## orthorhombic Zr₆MnRh₅ (space group No. 71)
ML-r²SCAN results
small-sphere absorption in water over the 400–700 nm range: 17 μm²/μm³

## cubic Ta₆Rh₇Al₁₆ (space group No. 225)
ML-r²SCAN results
mean sound speed: 3.8 km s⁻¹